Estimated by a model fitted to DFT

With estimated HSE06, we obtain for an extra Ga atom between lattice sites in the first coordination shell of Lu on the Ga sublattice in beta-Ga2O3 an energy gain upon Lu_Ga(0) + Ga_i(+3) → Lu_Ga–Ga_i(+3) of 0.3 eV.